Estimates from a network trained on simulations for materials that may not exist (not first-principles results).

Crystal, Method, Remark, W_sep [J/m²]
ZnF2(100) [P4_2/mnm]/SrO(100) [Fm-3m] interface, ML-r2SCAN+rVV10, this method failed a lab check, 0.5
Pmmn CuTe(001) on P63/m Ti3Se4(10-10), ML-r2SCAN+rVV10, this method failed a lab check, 0.7
InGaO3(10-10) [P6_3/mmc]/Pb2ZrTiO6(100) [I4mm] [perovskite (110)] interface, ML-r2SCAN+rVV10, this method failed a lab check, 1.6
TaS2(0001) [P6_3/mmc]/Rb2SnCl6(100) [Fm-3m] interface, ML-r2SCAN+rVV10, this method failed a lab check, 0.2
ZrRu(111) [Pm-3m]/Cu(110) [Fm-3m] interface, ML-r2SCAN+rVV10, this method failed a lab check, 4.0
Pnnm CuSe2(010) on Pm-3m YZn(100), ML-r2SCAN+rVV10, this method failed a lab check, 4.0
Cr3Si(111) [Pm-3n]/Cr(111) [Im-3m] interface, ML-r2SCAN+rVV10, this method failed a lab check, 5.6
GaAs(100) [F-43m]/CaGa2As2(10-14) [R-3m] interface, ML-r2SCAN+rVV10, this method failed a lab check, 1.1
P42/nmc ZrO2(101) on I4/mcm W2B(101), ML-r2SCAN+rVV10, this method failed a lab check, 2.3
SrHg(110) [Pm-3m]/Pb2O3(10-1) [P2_1/c] interface, ML-r2SCAN+rVV10, this method failed a lab check, 2.7
Fm-3m Ar(111) on Pbcn AlTaO4(010), ML-r2SCAN+rVV10, this method failed a lab check, 0.2
Fm-3m KF(100) on R-3 MgTiO3(01-12), ML-r2SCAN+rVV10, this method failed a lab check, 0.8
Bi(0001) [R-3m]/Ca2Ge(100) [Pnma] interface, ML-r2SCAN+rVV10, this method failed a lab check, 0.9
Cu2ZnSiTe4(110) [I-42m]/AlF3(01-12) [R-3c] interface, ML-r2SCAN+rVV10, this method failed a lab check, 0.3
Fe(110) [Im-3m]/Pd(111) [Fm-3m] interface, ML-r2SCAN+rVV10, this method failed a lab check, 4.9
LiAlSi(100) [F-43m]/K3AuO(100) [Pm-3m] interface, ML-r2SCAN+rVV10, this method failed a lab check, 1.4
CuI(110) [F-43m]/SrBiO3(10-1) [P2_1/c] interface, ML-r2SCAN+rVV10, this method failed a lab check, 0.8
P-3m1 CaMg2Bi2(0001) on R-3m GeSb2Te4(0001), ML-r2SCAN+rVV10, this method failed a lab check, 0.4
P4/n SrBr2(001) on P-3m1 Sm2O2S(0001), ML-r2SCAN+rVV10, this method failed a lab check, 0.5
P-3m1 HfTe2(0001) on P63/mmc Ti2AlC(0001), ML-r2SCAN+rVV10, this method failed a lab check, 1.9
NiGe(001) [Pnma]/SnS2(0001) [P-3m1] interface, ML-r2SCAN+rVV10, this method failed a lab check, 0.9
Pm-3m Ba3SnO(110) on Fm-3m CaS(100), ML-r2SCAN+rVV10, this method failed a lab check, 0.3
BaTe(100) [Fm-3m]/BaSnO3(110) [Pm-3m] interface, ML-r2SCAN+rVV10, this method failed a lab check, 0.8
Sr4As2O(001) [I4/mmm]/SrTiO3(100) [Pm-3m] interface, ML-r2SCAN+rVV10, this method failed a lab check, 1.4
MoB2(10-14) [R-3m]/Ru5Si3(010) [Pbam] interface, ML-r2SCAN+rVV10, this method failed a lab check, 4.0
SiGe(110) [F-43m]/Ca2ZrO4(001) [I4/mmm] interface, ML-r2SCAN+rVV10, this method failed a lab check, 1.2
I4/mcm Ta5Si3(101) on Ia-3 Lu2O3(110), ML-r2SCAN+rVV10, this method failed a lab check, 2.1
Fe3Al(100) [Fm-3m]/SrZrO3(100) [Pm-3m] interface, ML-r2SCAN+rVV10, this method failed a lab check, 2.4
"F-43m AlP(110) on I41/amd YSi2(001), fit 2", ML-r2SCAN+rVV10, this method failed a lab check, 1.1
CrB4(001) [Pnnm]/TbHg(111) [Pm-3m] interface, ML-r2SCAN+rVV10, this method failed a lab check, 3.2
Co(110) [Fm-3m]/Co2FeAl(111) [Fm-3m] interface, ML-r2SCAN+rVV10, this method failed a lab check, 5.5
Cmc21 Mg2PN3(100) on P-3m1 Pr2O2Se(01-11), ML-r2SCAN+rVV10, this method failed a lab check, 0.9